Approximate values from a learned model (not first-principles results).

ML-r²SCAN+rVV10 with HSE06 band edges gives an orthorhombic Cu$_3$Sn(100) contact on sillenite-type Bi$_{12}$SiO$_{20}$(110), coincidence cell 2 (remark: this method failed a lab check) a φ$_{Bn}$ of 1.22 eV. ML-PBEsol+U gives Sr2BiIrO6 (space group P-1) (remark: without LO-TO splitting) a highest Γ-point phonon frequency of 675 cm⁻¹. ML-r²SCAN+rVV10 with HSE06 band edges predicts that R-3c Ni3C(10-14) on Pnma P2O5(100) (remark: this method failed a lab check) has a φ$_{Bn}$ of 0.83 eV. ML-DFT-r2SCAN predicts that HgCoSe$_4$C$_4$O$_4$ (space group I$\bar{4}$, no. 82) has a G-modulus of 3.86 GPa. ML-DFT-HSE06 gives TiPb$_2$O$_3$ (space group P2$_1$/m, no. 11) an estimated band gap of 0.00 eV. ML-HSE06 with spin–orbit coupling gives GaAs0.8125P0.1875/GaAs on Ge(001) (remark: this method failed a lab check) a ΔE$_c$ (GaAs relative to GaAs$_{0.8125}$P$_{0.1875}$) of -0.10 eV. ML-DFT-r2SCAN predicts that Mn$_2$GdO$_4$ (space group I4$_1$/amd, no. 141) has a G-modulus of 53 GPa. ML-DFT-r2SCAN gives Ba2Ca3AlNiN5 (space group P21) a total (electronic + ionic) dielectric constant of 19.2. ML-r²SCAN+rVV10 with HSE06 band edges gives P-3m1 PdTe2(0001) on Pnma ScAlO3(100) (remark: this method failed a lab check) a φ$_{Bn}$ of 3.41 eV. ML-DFT-r2SCAN gives a V$_{Ir}^{0}$ center in ScIr$_5$P (space group P4/mmm, no. 123) (under iridium-rich conditions) a defect formation energy of 1.10 eV. ML-r²SCAN+rVV10 with HSE06 band edges gives a hexagonal Hf(10$\bar{1}$0) contact on trigonal SiO$_2$(01$\bar{1}$1) (remark: this method failed a lab check) a φ$_{Bn}$ of 2.48 eV. ML-DD-RSH-CAM with spin-orbit coupling predicts that SnBaAs$_2$ (space group C2/c, no. 15) has an estimated band gap of 1.33 eV. ML-r²SCAN with HSE06 band edges predicts that a P$_{Si}$ center in ZnCu$_2$SiTeS$_3$ (space group Cm, no. 8) (in the growth regime where the defect forms most readily) (remark: further charges may be stable) has a formation energy with the Fermi level at midgap of 2.28 eV. ML-DFT-HSE06 predicts that a C$_{Se}$ center in ordered YAgSe$_{0.5}$S$_{1.5}$ (space group Cm, no. 8) (remark: further charges may be stable) has a (0/1-) charge transition level above the VBM of 0.69 eV. ML-DFT-r2SCAN predicts that Hf$_2$Sc$_3$Si$_4$ (space group Pnma, no. 62) has an estimated band gap of 0.00 eV. ML-DFT-r2SCAN predicts that Cu10Mo2W3O20 (space group C2) has a r2SCAN electronic dielectric constant of 5.66.